Estimates for ideal, clean interfaces

Calculations on rhombohedral PdCoO2(0001)/trigonal PtSe2(0001) with surrogate r2SCAN+rVV10 yield a work of separation W_sep of 2.53 J/m². Calculations on Ni(111) on a HfC(110) substrate with surrogate r2SCAN+rVV10 (remark: this method has passed no lab check, and failed one on pairs that react) yield a work of separation W_sep of 4.6 J/m². Calculations on orthorhombic Ta5B6(010)/hexagonal LaZn5(11-21) with surrogate r2SCAN+rVV10 yield a work of separation W_sep of 3.53 J/m². Calculations on tetragonal CuAl2(211)/fcc Cu(111) with surrogate r2SCAN+rVV10 yield a work of separation W_sep of 2.94 J/m².